Estimated by a model fitted to DFT

With ML-estimated r²SCAN+rVV10, we obtain for a film of orthorhombic NaMgF3(010) on 4H SiC(11-20) a work of interfacial separation of 1.5 J m-2.

Calculations on the Al(111)/ZnAl2O4(001) interface with ML-estimated r²SCAN+rVV10 (remark: this method failed a lab check: a work of adhesion's change between two substrates) yield a work of separation (WoS) of 1 J m-2.

Calculations on a film of orthorhombic PdSi(011) on trigonal SrMg2N2(10-11) with ML-estimated r²SCAN+rVV10 (remark: this method failed a lab check: work of separation) yield a work of interfacial separation of 1.9 J m-2.

With ML-estimated r²SCAN+rVV10, we obtain for the Ca(111)/HfN(110) interface (remark: this method has passed no lab check, and failed one on pairs that react) a work of separation (WoS) of 2.7 J m-2.